The numbers that follow are not calculations or measurements: all are machine-learned estimates of what the specified method would give. Some random noise has been added.

For the Mn interstitial and substitutional Pd on the Al site side by side in AlN (P63mc), the ML-predicted HSE06 neutral-pair binding energy is 3.08 eV.
Within the ML-predicted HSE06 approximation, the defect-pair binding energy for the Ni interstitial and a single Nb interstitial side by side in SiGe (F-43m) (remark: all defects neutral) takes the value about 1.1 eV.
At the ML-predicted HSE06 level, the pair stabilization energy (energy saved by combining two neutral defects into a neutral complex) for interstitial Ni paired with an extra B atom between lattice sites at nearest-neighbour distance in ZnSe (F-43m) is 2.3 eV.
Next is an interface between CuTe and Si(001) containing an extra C atom between lattice sites (remark: an idealized interface), where ML-predicted r2SCAN puts the interface segregation energy (referenced to the dopant inside the semiconductor, negative if the best interface site attracts it) at -1.1 eV.
The table lists the ML-predicted r2SCAN bulk-to-interface transfer energy (dopant energy at the best interface site minus that in the semiconductor) for a substitutional In atom at the buried interface of Sb (arsenic type)-covered Si(110) (remark: an idealized interface) as about -0.83 eV.
Checked the ML-predicted r2SCAN segregation energy (negative when the best interface site is more stable than a site inside the semiconductor) for Fe at an interstitial site at the interface of Ti2Pd on Ge(110) (remark: an idealized interface) and got about -3.6 eV.
Applied to the Pd(111)/Hf-ended orthorhombic perovskite-type SrHfO3(101) boundary decorated with B at an areal density of 9.0 nm^-2 (remark: not checked against measurements), ML-predicted r2SCAN gives the relaxed interfacial work of separation as 1.06 J/m2.
Modelling Al(111) bonded to FeB-type ZrSi(210) with Ti at an areal density of 11.0 nm^-2 in between (remark: not checked against measurements) with ML-predicted r2SCAN, one finds that the relaxed work of separation (impurity left on the energetically preferred surface) is 3.20 J/m².
Turning to Te occupying one Si site at the interface of amorphous La0.8Si0.2O1.6 on Si(001) (remark: an idealized interface; a learned potential made the glass), the ML-predicted r2SCAN best-site segregation energy (interface minus semiconductor interior) amounts to -1.59 eV.
